Estimates only: a machine-learned model predicted what each named method would give, and no value below is a calculation or measurement. Some random noise has been added.

We consider an interstitial Na atom held at the vacancy-dopant cluster Be2V in Ge (remark: all defects neutral), for which the surrogate HSE06 interstitial trapping energy is 3.0 eV.
Density functional theory with surrogate HSE06 puts the interstitial trapping energy for a vacancy whose nearest neighbours include four P in Ge after capturing a single O interstitial (remark: all defects neutral) at about 1.3 eV.
[surrogate HSE06] The pair binding strength (energy by which the neutral pair lies below its separate neutral constituents) for an interstitial Co atom with O occupying one Ge site as its nearest neighbour in germanium is 2.0 eV.
If you need the binding energy (cost of moving the two defects far apart, all species neutral) for Br at a site normally held by Si paired with Re at a site normally held by Ge at nearest-neighbour distance in SiGe, surrogate HSE06 gives about 1.59 eV.
Entry for the 1NN complex of W at an interstitial site with Zr occupying one Ge site in germanium (remark: all defects neutral): surrogate HSE06 pairwise binding energy = about 1.7 eV.
Going by surrogate HSE06, the interstitial binding energy (relative to the existing neutral cluster and a distant neutral interstitial, positive if bound) for the complex formed when a single Au interstitial joins a vacancy with four Mg on neighbouring lattice sites in Si (Fd-3m) should be 4.24 eV.
The surrogate HSE06 functional places the pair binding energy for germanium containing the H interstitial and an extra Ta atom between lattice sites as nearest neighbours (remark: all defects neutral) at 1.8 eV.
The surrogate HSE06 number for the capture energy (drop in energy on adding one neutral interstitial to the neutral cluster) of the Mg3V cluster in silicon after capturing an extra Ru atom between lattice sites is about 1.9 eV.
